# A fitted model's guesses for materials that may not exist (not first-principles results)

[ML-r²SCAN+U and HSE06] orthorhombic YCrO₃: static dielectric constant = 16
[ML-r²SCAN, quasi-harmonic to first order] Pb₆Ni₁₆Sn₇ in C2, #5: average linear CTE at room temperature (r2SCAN) = 14 10⁻⁶/K
[ML-DFT (r2SCAN)] ThCr2Si2-type BaZn₂P₂, temperature: 300: directionally averaged lattice thermal conductivity κ_l at room temperature for a monoisotopic composition (Peierls–Boltzmann equation, r2SCAN) = 3.1 W m-1 K-1
[ML-hybrid DFT (HSE06)] Li₂Ca₃As₃O₁₀ in P1̄, #2: estimated band-gap energy = 5.0 eV
[ML-r²SCAN+U] Ba₃(AsO₄)₂ in P4₃32, #212, (100) slab: E_vac − E_VBM = 5.4 eV
[ML-DFT (r2SCAN)] Mn₃P₄RuRh₃ in R3̄m, #166, (0001) slab: work function = 4.3 eV
[ML-r²SCAN+rVV10] Cd₂ScIn₅O₁₀F₂ in I2₁2₁2₁, #24: enthalpy of formation = -2.2 eV/atom
[an ML model of a dielectric-dependent hybrid with spin–orbit coupling] junction between β-(In₀.₂₅Ga₀.₇₅)₂O₃ and β-Al₀.₅In₀.₅GaO₃ grown on β-In₀.₂₅Ga₁.₇₅O₃(001) (remark: this method failed a lab check): conduction-band edge of β-Al₀.₅In₀.₅GaO₃ above that of β-In₀.₅Ga₁.₅O₃ = 0.3 eV
[ML-hybrid DFT (HSE06)] BiMnCrO₅ in Pbam, #55: estimated band-gap energy = 1.1 eV
[ML-r²SCAN+rVV10 with HSE06 band edges] hexagonal niobium diselenide (0001) on top of rhombohedral cadmium cyanamide (011̄2) (remark: this method failed a lab check): Φ_Bn = 3.3 eV
[ML-HSE06 with spin–orbit coupling] Hg0.1875Mg0.8125S/Si0.46875Ge0.53125 on Ge(110) (remark: this method failed a lab check): valence-band edge of Hg₀.₁₈₇₅Mg₀.₈₁₂₅S above that of Si₀.₄₆₈₇₅Ge₀.₅₃₁₂₅ = -2.1 eV
[ML-DFT (r2SCAN)] Zr₅BAs₃ in P6₃/mcm, #193: shear modulus G = 93 GPa
[ML-DFT (r2SCAN)] LaPd₃B in P4mm, #99: shear modulus G = 44 GPa
[ML-DFT (r2SCAN)] Sr₂PdAu in P4/mmm, #123, Au and Pd on each other's sites, charge: 0: energy cost of swapping two nearby atoms = 0.1 eV
[ML-r²SCAN+rVV10 on a learned potential's paths] SnS in Fm3̄m, #225, S vacancy migration, ion charge: -2, path: the easiest: activation energy for migration = 1.1 eV
[an ML model of a dielectric-dependent hybrid with spin–orbit coupling] junction between lanthanum scandate and calcium stannate grown on CaSnO₃(001) (remark: this method failed a lab check): valence-band edge of LaScO₃ above that of CaSnO₃ = 0.9 eV